ML-r²SCAN+rVV10 gives monoclinic VSrCsS4 in P21/m, monoclinic an electron effective mass m* of 2.2 m₀. ML-r²SCAN+rVV10 gives monoclinic InAl6Mg6Sb3N16 in P2/m, monoclinic an electron effective mass m* of 0.3 m₀.